Calculated results with some random noise added

With approximate HSE06, we obtain for a complex of S on the Si sublattice and Se substituting for Si at nearest-neighbour separation in diamond cubic Si a thermodynamic +2/+1 level above the valence band of 0.62 eV.